Neural-network predictions for real and hypothetical materials (not first-principles results):

ML-DFT-r2SCAN predicts that IrSSb(100) surface (P213) (from the bulk band edges) has an ionization energy of 5.61 eV.
ML-r²SCAN+rVV10 predicts that As4NiSe6Y4Zn2 (P3m1) has an estimated band gap of 0.00 eV.
ML-DFT-HSE06 predicts that Nd3Ti8TlF28 (Cc) has a high-frequency relative permittivity of 2.59.
ML-r²SCAN+rVV10 predicts that the (110) surface of Er3BiO (Pm-3m) has a work function Φ of 3.22 eV.
ML-r²SCAN+rVV10 with HSE06 band edges predicts that Pu2C3-type Y2C3(100)/PbFCl-type LaSF(101), coincidence cell 3 (remark: this method failed a lab check) has an electron barrier height of -0.24 eV.
ML-r²SCAN+rVV10 predicts that Fe(110) bonded to Al-ended Ti2AlC(0001) (211 MAX structure) (remark: this method failed a lab check) has a work of separation (WoS) of 3.87 J m-2.
ML-DFT-r2SCAN gives Ca6InBi (I4/mmm) an estimated band gap of 0.00 eV.
ML-r²SCAN, quasi-harmonic to first order predicts that SbScSe6Sn (P3221) has an αV/3 at room temperature (r2SCAN) of 14.0 10⁻⁶/K.
ML-DFT-r2SCAN gives the (100) surface of YInAl2O6 (Pmc21) (from the bulk band edges) an ionization energy of 6.47 eV.
ML-r²SCAN+rVV10 predicts that a (10-11) slab of sodium scandium chloride Na3ScCl6 (P-31c) (from the bulk band edges) has an ionization energy of 7.75 eV.
ML-DFT-r2SCAN predicts that amorphous SiO2/HfO2 with a mixed-oxide dipole layer (50% Dy, 50% Zr) (remark: a learned potential made the glass; this method failed a lab check; the HfO2 is largely crystalline) has a Vt shift of -0.233 V.
ML-DFT-r2SCAN gives intermetallic Nb6IrGa (Pm-3) a ΔHf of -0.36 eV/atom.
an ML model of a learned potential gives a-S0.72As0.15Te0.07Se0.06 a density (d) of 2.82 g/cm^3.
ML-DFT-r2SCAN gives intermetallic Hf2VGa2(310) surface (P4/mbm) a surface energy σ of 2.11 J m-2.
ML-r²SCAN with HSE06 band edges predicts that interstitial O (O_i) in lead zinc oxide PbZnO2 (P63mc) (remark: further charges may be stable) has a (0/+) level relative to the valence band maximum of 0.65 eV.
ML-r²SCAN+rVV10, without spin-orbit coupling, over all directions gives the tin hafnium oxide SnHfO4 (Pnna) a CBM effective mass of 0.43 m_0.
ML-r²SCAN+rVV10 with HSE06 band edges gives Sb substituting for Mg (Sb_Mg) in Mg3S2Te (Cc) (in the growth that favours it most) (remark: further charges may be stable) a defect formation energy E^f for a mid-gap Fermi level of 1.64 eV.
ML-DFT-r2SCAN gives a WC/Si(001) Schottky junction an interfacial energy γ of 2.56 J m-2.
ML-DFT-r2SCAN predicts that ZrTl2V4H2O16 (P21/c) has a CBM effective mass of 3.0 m_0.
ML-r²SCAN+rVV10 gives Ca2MgP3S3Y3 (P-1) a ΔHf of -1.99 eV/atom.
ML-DFT-HSE06 predicts that the rhodium palladium germanide RhPdGe (Pnma) has an estimated band gap of 0.00 eV.
ML-DFT-r2SCAN gives Ba6Al8Ni15Rh3 (R-3m) a compression modulus of 71 GPa.
ML-r²SCAN+rVV10 predicts that an isolated Ni solute atom in Bi (R-3m) has a solution energy relative to the elemental solute of 1.80 eV.
ML-DFT-r2SCAN gives a neutral vacancy on the Ca sublattice (V_Ca) in BCaIrO6 (P-31c) (Ca-rich) a ΔEf of 9.88 eV.
ML-r²SCAN+D3 gives amorphous As32Ge22Se32Te14 (remark: a learned potential made the glass) a per-atom formation energy of -0.01 eV/atom.
ML-HSE06 with spin–orbit coupling predicts that the In0.3125Ga0.6875As0.875P0.125/AlPSb (Sb fraction 0.75) heterojunction (substrate: GaP0.5Sb0.5(001)) (remark: this method failed a lab check) has a valence band step from AlP0.25Sb0.75 to In0.3125Ga0.6875As0.875P0.125 of -0.33 eV.
ML-r²SCAN+rVV10 with HSE06 band edges gives the Re(10-10)/PdSe2 monolayer junction (remark: this method failed a lab check) an electron barrier height of 1.26 eV.
ML-DFT-r2SCAN predicts that intermetallic ZrNi2Rh(111) surface (P4/mmm) has a surface energy σ of 2.22 J m-2.
ML-DFT-r2SCAN predicts that intermetallic Au4In3 (I4/mmm) has a ħω_p of 6.96 eV.
ML-r²SCAN and r²SCAN+rVV10 gives In2Sb4TeSe7S10 (P1) a high-frequency relative permittivity of 9.1.
an ML model of a learned potential gives amorphous Ge25Sb6Te69 a density (d) of 5.47 g/cm^3.
ML-DFT-r2SCAN gives a MgPd/β-Ga2O3(001) Schottky junction an interfacial energy γ of -1.02 J m-2.